Machine-learning estimates, not calculations

Td-WTe2(001)/monoclinic BeP2(11-1); surrogate r2SCAN+rVV10 (remark: this method failed a lab check: work of separation); separation work: 0.33 J/m²
tetragonal BaNb4O6(100)/A15 Nb3Au(100); surrogate r2SCAN+rVV10; separation work: 3.12 J/m²
hexagonal ZrB2(10-11)/rhombohedral ScBO3(10-14); surrogate r2SCAN+rVV10 (remark: this method failed a lab check: work of separation); separation work: 1.21 J/m²
B2 HoMg(100)/rock-salt KI(100); surrogate r2SCAN+rVV10 (remark: this method failed a lab check: work of separation); separation work: 0.34 J/m²
hexagonal Ru(10-10)/cubic HfC(100); surrogate r2SCAN+rVV10; separation work: 3.59 J/m²
CuPd(110) on a β-gallia-structured Ga2O3(100) substrate; surrogate r2SCAN+rVV10 (remark: this method failed a lab check: a work of adhesion's change between two substrates); ideal work of separation (W_sep): 0.97 J/m²
Pm-3m LuMg(100) on P2/c YTaO4(001); surrogate r2SCAN+rVV10 (remark: this method failed a lab check: work of separation); separation work: 2.69 J/m²
Sb(0001) on a HfSiO4(101) substrate; surrogate r2SCAN+rVV10 (remark: this method failed a lab check: a work of adhesion's change between two substrates); ideal work of separation (W_sep): 0.45 J/m²
hexagonal MoC(10-10)/cubic GaSb(100); surrogate r2SCAN+rVV10 (remark: this method failed a lab check: work of separation); separation work: 1.77 J/m²
I4/mmm In(001) on Pnma Ca3AsN(100); surrogate r2SCAN+rVV10 (remark: this method failed a lab check: work of separation); separation work: 1.03 J/m²
fcc Ag(110)/cubic TmAu(111); surrogate r2SCAN+rVV10; separation work: 2.33 J/m²
tetragonal Ti2N(110)/cubic Sr3SnO(110); surrogate r2SCAN+rVV10; separation work: 1.71 J/m²
P-3m1 ZrTe2(0001) on Fm-3m Al(110); surrogate r2SCAN+rVV10; separation work: 0.59 J/m²
C15 ZrW2(110)/cubic HfB12(110); surrogate r2SCAN+rVV10; separation work: 6.89 J/m²
Pnma NiSi(001) on Pm-3m TmMg(110); surrogate r2SCAN+rVV10; separation work: 3.26 J/m²
hexagonal WC(11-20)/tetragonal NbAs(001); surrogate r2SCAN+rVV10; separation work: 4.77 J/m²
α-Ga(001)/cubic LaSn3(111); surrogate r2SCAN+rVV10; separation work: 1.28 J/m²
B2 TiTc(111)/CrB-type TaB(010); surrogate r2SCAN+rVV10; separation work: 5.72 J/m²
cubic Ti2C(100)/tetragonal Ba3TiS5(001); surrogate r2SCAN+rVV10 (remark: this method failed a lab check: work of separation); separation work: 1.42 J/m²
cubic Ni3Ge(110)/tetragonal YPO4(110); surrogate r2SCAN+rVV10 (remark: this method failed a lab check: work of separation); separation work: 1.3 J/m²
cubic LaSb(100)/L10 MnPt(001); surrogate r2SCAN+rVV10; separation work: 2.25 J/m²
hexagonal Tm(10-11)/hexagonal WC(10-11); surrogate r2SCAN+rVV10; separation work: 3.79 J/m²
P-6m2 MoC(10-10) on P-6m2 ZrTe(10-10); surrogate r2SCAN+rVV10; separation work: 0.63 J/m²
cubic LaPd3(111)/trigonal CaMg2N2(0001); surrogate r2SCAN+rVV10 (remark: this method failed a lab check: work of separation); separation work: 1.49 J/m²
cubic TaC(100)/hexagonal LaZn5(10-10); surrogate r2SCAN+rVV10; separation work: 1.84 J/m²
P6/mmm ZrB2(10-11) on I4/mcm Zr2Ni(211); surrogate r2SCAN+rVV10; separation work: 3.94 J/m²
rock-salt LiF(100)/orthorhombic InGaN2(100) [wurtzite (11-20)]; surrogate r2SCAN+rVV10; separation work: 0.47 J/m²
Pm-3m TmAu(110) on Pna21 CdP2(100); surrogate r2SCAN+rVV10 (remark: this method failed a lab check: work of separation); separation work: 1.65 J/m²
C2/m Nb6C5(110) on C2/m In2Ge2O7(111); surrogate r2SCAN+rVV10 (remark: this method failed a lab check: work of separation); separation work: 2.8 J/m²
cubic BaMoO3(100)/rock-salt ThSe(100); surrogate r2SCAN+rVV10; separation work: 3.35 J/m²
trigonal TiSe2(0001)/cubic ThN(100); surrogate r2SCAN+rVV10; separation work: 1.85 J/m²
Pnnm CuSe2(101) on Fd-3m PrPt2(100); surrogate r2SCAN+rVV10; separation work: 2.72 J/m²